ML-r²SCAN+rVV10 predicts that the (110) ordered Hf0.5Zr0.5Fe surface (Fm-3m) has an electron work function of 4.30 eV.

ML-DFT (r2SCAN) predicts that the (10-1) surface of Lu5Se6 (C2/m) has an electron work function of 2.84 eV.

ML-r²SCAN+rVV10 predicts that a (10-11) slab of Sc2InTe (scandium indium telluride) (P63/mmc) has an electron work function of 3.55 eV.

ML-DFT (r2SCAN) predicts that the (112) surface of FeHfRhZr (P4/nmm) has an electron work function of 3.98 eV.

ML-DFT (r2SCAN) gives a (110) slab of Sr2Cd3Mg4 intermetallic (Cmce) an electron work function of 3.17 eV.

ML-DFT (r2SCAN) predicts that a (001) slab of Mg2Au3Al2 intermetallic (C2/m) has an electron work function of 4.12 eV.

ML-DFT (r2SCAN) gives the (01-18) ordered Hf0.25Zr0.75N surface (R-3m) an electron work function of 2.14 eV.

ML-DFT (r2SCAN) gives the (112) ordered Hf0.5Zr0.5Nb surface (Cmm2) an electron work function of 4.02 eV.

ML-DFT (r2SCAN) gives a (310) slab of Zr2Co2Au intermetallic (P4/mbm) an electron work function of 3.92 eV.

ML-DFT (r2SCAN) predicts that a (30-31) slab of CsAg3Pd2 intermetallic (P6/mmm) has an electron work function of 3.24 eV.

ML-r²SCAN+rVV10 predicts that the (105) surface of Fe2Zn (I4/mmm) has an electron work function of 4.42 eV.

ML-DFT (r2SCAN) predicts that a (010) slab of NbFe6Ag2 intermetallic (Imm2) has an electron work function of 4.26 eV.